Estimated by a model fitted to DFT

{"formula": "wurtzite AlN", "case": "Ga occupying one N site and one Ni atom in an interstitial position side by side", "xc": "estimated HSE06", "binding energy evaluated at mid-gap [eV]": 1.17}
{"formula": "tetragonal SrTiO3", "sg": "I4/mcm", "case": "Ge replacing a Sr atom paired with a N interstitial", "xc": "surrogate HSE06", "binding energy (positive if they attract) (Ge_Sr(+2) + N_i(+3) → Ge_Sr–N_i(+5)) [eV]": 0.87}
{"formula": "bulk hexagonal BN", "case": "complex of H at an interstitial site and the F interstitial at nearest-neighbour separation", "xc": "ML-predicted HSE06", "fixed-charge binding energy (q = -2) [eV]": -0.57}
{"formula": "theta-Al2O3", "sg": "C2/m", "case": "Ge replacing an Al atom beside a Be_Al substitution", "xc": "ML-HSE06", "charge-conserving binding energy for Be_Al(-1) + Ge_Al(+1) → Be_Al–Ge_Al(0) [eV]": 0.61}
{"formula": "zinc-blende ZnSe", "case": "1NN complex of Sr on the Zn sublattice with In occupying one Zn site", "xc": "ML-predicted HSE06", "neutral complex dissociation energy [eV]": 0.02}
{"formula": "wurtzite ZnO", "case": "single La atom replacing Zn paired with the O monovacancy at nearest-neighbour distance", "xc": "ML-predicted HSE06", "binding energy (attraction positive) for La_Zn(+1) + v_O(0) → La_Zn–v_O(+1) [eV]": 0.29}
{"formula": "zinc-blende SiGe", "sg": "F-43m", "case": "iron on the silicon site next to interstitial lithium, an ordered alloy", "xc": "ML-predicted HSE06", "binding energy of the neutral pair [eV]": 0.24}
{"formula": "monoclinic Ga2O3", "case": "single Na atom replacing Ga in the first coordination shell of one Zn atom in place of a host Ga atom", "xc": "estimated HSE06", "reaction energy gain for Na_Ga(0) + Zn_Ga(-1) → Na_Ga–Zn_Ga(-1) [eV]": 0.46}
{"formula": "α-SnO", "sg": "P4/nmm", "case": "Hf_Sn-Ti_Sn pair", "xc": "surrogate HSE06", "binding energy (positive if they attract) (Hf_Sn(0) + Ti_Sn(0) → Hf_Sn–Ti_Sn(0)) [eV]": 0.02}
{"formula": "silicon", "case": "nearest-neighbour configuration of an interstitial Si atom and one Li atom in place of a host Si atom", "xc": "estimated HSE06", "binding energy (positive if they attract) (Fermi level at the conduction band's bottom) [eV]": 2.98}
{"formula": "low quartz (SiO2)", "case": "F_i defect with Li on the Si sublattice as its nearest neighbour", "xc": "ML-HSE06", "defect-pair binding energy for Li_Si(+1) + F_i(0) → Li_Si–F_i(+1) [eV]": 1.93}
{"formula": "zinc-blende GaP", "sg": "F-43m", "case": "one Cu atom in place of a host Ga atom and F at a site normally held by P on neighbouring sites", "xc": "ML-HSE06", "energy released by the reaction Cu_Ga(-1) + F_P(+2) → Cu_Ga–F_P(+1) [eV]": 1.65}
{"formula": "ferroelectric orthorhombic HfO2", "case": "Re on the Hf site paired with substitutional Ti on the Hf sublattice", "xc": "ML-predicted HSE06", "pair binding energy (Re_Hf(+3) + Ti_Hf(+1) → Re_Hf–Ti_Hf(+4)) [eV]": -0.2}
{"formula": "crystalline InGaZnO4, with Ga and Zn ordered in rows", "case": "substitutional B on the In sublattice next to interstitial F", "xc": "estimated HSE06", "reaction energy gain for B_In(0) + F_i(-1) → B_In–F_i(-1) [eV]": 0.4}
{"formula": "diamond-cubic Ge", "case": "Co interstitial next to a K_i interstitial", "xc": "ML-HSE06", "association energy for Co_i(+1) + K_i(+1) + 2 e⁻ → Co_i–K_i(0) [eV]": 0}
{"formula": "bulk 2H-WS2", "case": "Cl_S-V_S complex", "xc": "ML-HSE06", "binding energy (attraction positive) for Cl_S(+1) + v_S(-1) → Cl_S–v_S(0) [eV]": 0.66}
{"formula": "wurtzite GaN", "case": "nearest-neighbor pair of a W atom occupying a Ga site and a Fe atom occupying a Ga site", "xc": "estimated HSE06", "equilibrium binding energy at mid-gap [eV]": 0.32}
{"formula": "c-In2O3", "case": "nickel atom at an interstitial site beside substitutional calcium on the indium sublattice", "xc": "surrogate HSE06", "neutral-state association energy [eV]": 2.61}
{"formula": "zinc-blende GaAs", "case": "Al substituting for Ga directly beside the Sn-on-Ga substitution", "xc": "estimated HSE06", "binding energy with pair and constituents neutral [eV]": -0.01}
{"formula": "monoclinic ZrO2", "case": "Sr substituting for Zr next to a single O interstitial", "xc": "ML-HSE06", "Fermi-level-dependent binding energy at the host's own trapped hole's level [eV]": 0.2}
{"formula": "4H-SiC", "case": "Mg_C-F_i pair", "xc": "estimated HSE06", "pair binding energy (Mg_C(-1) + F_i(-1) → Mg_C–F_i(-2)) [eV]": 0.79}
{"formula": "C", "sg": "Fd-3m", "case": "Be on C's site next to Sr on C's site", "xc": "ML-predicted HSE06", "Fermi-level-dependent binding energy at the valence band's top [eV]": 6.48}
{"formula": "MgO", "sg": "Fm-3m", "case": "Ti substituting for Mg paired with substitutional Sb on the Mg site at nearest-neighbour distance", "xc": "ML-HSE06", "binding energy (positive if they attract) (Sb_Mg(+1) + Ti_Mg(0) → Sb_Mg–Ti_Mg(+1)) [eV]": 0.37}
{"formula": "rutile SnO2", "case": "complex of substitutional Mg on the Sn sublattice and interstitial N", "xc": "surrogate HSE06", "binding energy (attraction positive) for Mg_Sn(-2) + N_i(+2) → Mg_Sn–N_i(0) [eV]": 2.88}
{"formula": "cubic Y2O3", "sg": "Ia-3", "case": "nearest-neighbour configuration of an extra Mn atom between lattice sites and Li at an interstitial site", "xc": "ML-estimated HSE06", "binding energy (Fermi level at mid-gap) [eV]": -0.12}
{"formula": "Hf0.5Zr0.5O2 in hafnia's polar orthorhombic form, with Hf and Zr in alternate (001) planes", "case": "Na substituting for Zr and an empty Zr lattice site side by side", "xc": "ML-predicted HSE06", "binding energy for all-neutral constituents [eV]": 1.45}
{"formula": "rutile GeO2", "case": "In substituting for Ge paired with La on the Ge site", "xc": "estimated HSE06", "defect-pair binding energy for In_Ge(0) + La_Ge(+1) → In_Ge–La_Ge(+1) [eV]": 0.82}
{"formula": "rutile TiO2", "sg": "P42/mnm", "case": "interstitial Ni directly beside Ti at an interstitial site", "xc": "ML-estimated HSE06", "binding energy (positive if they attract) (Ni_i(+1) + Ti_i(+3) → Ni_i–Ti_i(+4)) [eV]": 0.05}
{"formula": "zinc-blende GaSb", "case": "Mn atom at an interstitial site beside substitutional Si on the Sb sublattice", "xc": "ML-predicted HSE06", "complex binding energy for total charge +1 [eV]": 0.67}
{"formula": "zinc-blende InP", "case": "extra, interstitial F atom paired with a H interstitial", "xc": "surrogate HSE06", "binding energy of the neutral pair [eV]": 2.02}
{"formula": "2H-WSe2", "sg": "P63/mmc", "case": "complex of a Mo atom occupying a W site and a C interstitial", "xc": "ML-HSE06", "binding energy of the +1 complex [eV]": 0.09}
{"formula": "bixbyite Sc2O3", "case": "complex of a Ta_Sc substitution and zirconium on the scandium site", "xc": "ML-HSE06", "binding energy (positive if they attract) (Ta_Sc(0) + Zr_Sc(0) → Ta_Sc–Zr_Sc(0)) [eV]": 0.45}